Estimated by a model fitted to DFT

{"formula": "P6_3/mmc Zr(10-11)/P-3m1 Sb2Te(0001)", "xc": "surrogate r2SCAN+rVV10", "ideal work of separation [J/m²]": 2.46}
{"formula": "Pm-3m NiAl(110)/I-43d Cu15Si4(110)", "xc": "surrogate r2SCAN+rVV10", "ideal work of separation [J/m²]": 2.9}
{"formula": "Pm-3m NdCd(100)/I-43d Cu15Si4(110)", "xc": "surrogate r2SCAN+rVV10", "ideal work of separation [J/m²]": 2.86}
{"formula": "TiO2-terminated SrTiO3(001)–Bi(0001) interface", "xc": "surrogate r2SCAN+rVV10", "remark": "this method failed a lab check: a work of adhesion's change between two substrates", "ideal work of separation [J/m²]": 0.41}